Output of a DFT surrogate for materials that may not exist.

Q: What does ML-r2SCAN+rVV10 give for TaFrSiS5 [P-1]?
A: The modulus of rigidity (G) is 13.3 GPa.